{"compound": "Ge–Si–Se glass (6 at.% Ge, 38 at.% Si and 56 at.% Se)", "method": "ML-r2SCAN with HSE06's shift", "remark": "a learned potential made the glass; this method failed a lab check", "estimated Tauc-plot optical bandgap [eV]": 2.1}
{"compound": "HfTaNbOx glass (Hf:Ta:Nb = 61:24:15)", "method": "ML-r2SCAN with HSE06's shift", "remark": "a learned potential made the glass; this method failed a lab check", "estimated Tauc-plot optical bandgap [eV]": 4.5}
{"compound": "amorphous Te74Al26 oxide", "method": "ML-r2SCAN with HSE06's shift", "remark": "a learned potential made the glass; this method failed a lab check", "estimated Tauc-plot optical bandgap [eV]": 3.7}
{"compound": "amorphous Si67Lu28B5 oxide", "method": "ML-r2SCAN with HSE06's shift", "remark": "a learned potential made the glass; this method failed a lab check", "estimated Tauc-plot optical bandgap [eV]": 6.4}
{"compound": "amorphous Ni41In25W19Y15 oxide", "method": "ML-r2SCAN with HSE06's shift", "remark": "a learned potential made the glass; this method failed a lab check", "estimated Tauc-plot optical bandgap [eV]": 3.9}
{"compound": "amorphous Ge50Sc50 oxide", "method": "ML-r2SCAN with HSE06's shift", "remark": "a learned potential made the glass; this method failed a lab check", "estimated Tauc-plot optical bandgap [eV]": 5.0}
{"compound": "tellurium boron oxide glass (B/(Te+B) = 0.14)", "method": "ML-r2SCAN with HSE06's shift", "remark": "a learned potential made the glass; this method failed a lab check", "estimated Tauc-plot optical bandgap [eV]": 3.6}
{"compound": "Hf-B-Si-O-N glass (cation ratio Hf:B:Si = 79:11:10, N/(N+O) = 0.22)", "method": "ML-r2SCAN with HSE06's shift", "remark": "a learned potential made the glass; this method failed a lab check", "estimated Tauc-plot optical bandgap [eV]": 4.1}
{"compound": "amorphous Zr55Si45 oxide", "method": "ML-r2SCAN with HSE06's shift", "remark": "a learned potential made the glass; this method failed a lab check", "estimated Tauc-plot optical bandgap [eV]": 5.5}
{"compound": "Si-Mg-O-N glass (cation ratio Si:Mg = 88:12, N/(N+O) = 0.14)", "method": "ML-r2SCAN with HSE06's shift", "remark": "a learned potential made the glass; this method failed a lab check", "estimated Tauc-plot optical bandgap [eV]": 6.1}
{"compound": "Sb–Te–Se glass (35 at.% Sb, 27 at.% Te and 38 at.% Se)", "method": "ML-r2SCAN with HSE06's shift", "remark": "a learned potential made the glass; this method failed a lab check", "estimated Tauc-plot optical bandgap [eV]": 1.0}
{"compound": "La-Si-Hf-O-N glass (cation ratio La:Si:Hf = 70:20:10, N/(N+O) = 0.31)", "method": "ML-r2SCAN with HSE06's shift", "remark": "a learned potential made the glass; this method failed a lab check", "estimated Tauc-plot optical bandgap [eV]": 3.5}